Surrogate-model predictions

P63/mmc PtSn(10-10) on Fm-3m CaSe(100) by surrogate r2SCAN+rVV10 (remark: this method failed a lab check: work of separation) -> ideal work of separation 0.8 J m-2
SrZn2P2(10-11)/Cu2CdSiS4(010) by surrogate r2SCAN+rVV10 -> ideal work of separation 0.5 J m-2
TaB(010)/NbRu(110) by surrogate r2SCAN+rVV10 -> ideal work of separation 5.7 J m-2
HfRu(100)/RbBr(110) by surrogate r2SCAN+rVV10 (remark: this method failed a lab check: work of separation) -> ideal work of separation 0.7 J m-2
I4/mcm Cr5B3(101) on F-43m ZnSe(100) by surrogate r2SCAN+rVV10 (remark: this method failed a lab check: work of separation) -> ideal work of separation 2.5 J m-2
P-31c Ti3O(10-10) on P-31m Li2ZrF6(10-10) by surrogate r2SCAN+rVV10 (remark: this method failed a lab check: work of separation) -> ideal work of separation 1.2 J m-2
NbSe2(0001)/Zn(0001) by surrogate r2SCAN+rVV10 -> ideal work of separation 0.8 J m-2
SnSe(111) (Cmcm)/NaBr(100) by surrogate r2SCAN+rVV10 -> ideal work of separation 0.3 J m-2
P-6m2 WN(10-10) on F-43m DyNiSb(100) by surrogate r2SCAN+rVV10 (remark: this method failed a lab check: work of separation) -> ideal work of separation 2.1 J m-2
Fm-3m Ir2P(111) on P4/nmm CaHI(001) by surrogate r2SCAN+rVV10 (remark: this method failed a lab check: work of separation) -> ideal work of separation 0.4 J m-2
K2PtCl4(111)/RbTmS2(10-11) by surrogate r2SCAN+rVV10 -> ideal work of separation 0.6 J m-2
ZrRu(100)/NiAs(10-11) by surrogate r2SCAN+rVV10 -> ideal work of separation 3.8 J m-2
ThRh3(110)/LaCuOS(102) by surrogate r2SCAN+rVV10 (remark: this method failed a lab check: work of separation) -> ideal work of separation 1.9 J m-2
I4/mcm Ta2B(001) on P4/mmm NbIr(100) by surrogate r2SCAN+rVV10 -> ideal work of separation 5.8 J m-2
Pm-3m LaSn3(110) on R-3c TeO3(01-12) by surrogate r2SCAN+rVV10 (remark: this method failed a lab check: work of separation) -> ideal work of separation 3.9 J m-2
LaRh(111)/NbPd3(112) by surrogate r2SCAN+rVV10 -> ideal work of separation 2.9 J m-2